The numbers that follow are not calculations or measurements: all are machine-learned estimates of what the specified method would give. Some random noise has been added.

For a system consisting of a single Bi atom replacing Si at the interface of CaGe (CrB type) on SiGe(001) (remark: an idealized interface), the ML-predicted r2SCAN interfacial segregation energy is about -0.9 eV.
Using ML-predicted r2SCAN, we find that the interface segregation energy (referenced to the dopant inside the semiconductor, negative if the best interface site attracts it) for S occupying one Si site sitting between the Ag3Sn film and the Si(001) surface (remark: an idealized interface) is -2.69 eV.
If ML-predicted r2SCAN is used for the vanadium interstitial at an interface site in the Ru2Si/SiGe(110) stack (remark: an idealized interface), the resulting minimum segregation energy (interface minus semiconductor interior, at the most favourable site) is about -2.37 eV.
The predicted segregation energy (best interface site versus semiconductor bulk, negative values favour pile-up) for the Hf5Si3 (Mn5Si3 type)/Ge(110) interface with an interstitial Ni atom (remark: an idealized interface), using ML-predicted r2SCAN, is -2.2 eV.
For reference, the ML-predicted r2SCAN interfacial segregation energy (energy at the preferred interface site, taking the semiconductor interior as zero) for one Al atom in an interstitial position where PdCoO2 meets Si(111) (remark: an idealized interface) is about -3.9 eV.
For reference, the ML-predicted r2SCAN segregation energy (dopant energy at the best interface site minus that inside the semiconductor) for a single Sn atom replacing Si placed at the V2B3-on-Si(001) interface (remark: an idealized interface) is about -0.8 eV.
The predicted dopant segregation energy (positive if the dopant prefers the semiconductor interior to every interface site) for an interstitial Na atom at the interface that Si(111) forms with Zn (remark: an idealized interface), using ML-predicted r2SCAN, is -1.35 eV.
We report the ML-predicted r2SCAN solute segregation energy (energy with the dopant at its preferred interface site less that with it in the semiconductor) for the Lu/Si(111) interface with the Nb_i defect (remark: an idealized interface) as about -3.27 eV.
Note on S at a site normally held by Ge at the interface between C49-TiSi2 and Ge(110) (remark: an idealized interface): solute segregation energy (energy with the dopant at its preferred interface site less that with it in the semiconductor) with ML-predicted r2SCAN is -3.0 eV.
[ML-predicted r2SCAN] The bulk-to-interface segregation energy for interstitial Cu at the VSi2 (CrSi2 type)/Si(110) interface (remark: an idealized interface) is about -2.0 eV.
ML-predicted r2SCAN minimum segregation energy (interface minus semiconductor interior, at the most favourable site) for Ru at an interstitial site in the interfacial region of amorphous Si0.7Ge0.3O2/Si(001) (remark: an idealized interface; a learned potential made the glass): -0.73 eV.
Density functional theory with ML-predicted r2SCAN puts the solute segregation energy (energy with the dopant at its preferred interface site less that with it in the semiconductor) for an interface between VN and Si(001) containing a substitutional Sb atom (remark: an idealized interface) at -0.8 eV.
